ML-r²SCAN+rVV10 predicts that AuRh<sub>5</sub>Te<sub>6</sub> in P-1 has a ΔE<sub>f</sub> of -0.33 eV/atom.
ML-r2SCAN gives AsTa in Pmmn a ΔE<sub>f</sub> of -0.48 eV/atom.
ML-r²SCAN+rVV10 gives Ti2V7RhSe16S4 in Amm2 a ΔE<sub>f</sub> of -0.93 eV/atom.
ML-r²SCAN0 gives Ag<sub>3</sub>AlF<sub>6</sub> in P-3c1 a ΔE<sub>f</sub> of -2.34 eV/atom.